Predictions of a model fitted to DFT for known or invented materials (not calculations):

1. In0.875Al0.125As0.4375Sb0.5625/AlPSb (Sb content 31.25%) heterojunction grown on AlAs0.25Sb0.75(001): ML-HSE06 + SOC (remark: this method failed a lab check) electron barrier from the first layer into the second 0.15 eV
2. K2Co2(SeO4)3 [P2_12_12_1]: ML-r2SCAN+U formation energy -1.24 eV/atom
3. BaMg2N2 [P-3m1], Ba_i defect: ML-HSE06 (remark: further charges may be stable) transition level above valence band (+1/0) 2.21 eV
4. Na2Sc9B16 [R-3m]: ML-PBEsol estimated band gap 0.00 eV
5. Ta5Rh13Cs2 [Pmmn]: ML-r2SCAN shear modulus 36.7 GPa
6. Ni6KSe2(010) surface [Cmmm]: an ML model of the study of adsorption in HSE06+D4 (starting from r2SCAN's structures) adsorption energy of H by HSE06+D4 -0.09 eV
7. BaScCuTe3 [Pnma]: ML-r2SCAN+rVV10 (remark: without LO-TO splitting) highest zone-center phonon 224 cm-1
8. CrN (100) [Fm-3m]/Pt3Te4 (0001) [R-3m] stack, fit 2: ML-r2SCAN+rVV10 (remark: this method failed a lab check) work of separation 0.84 J/m²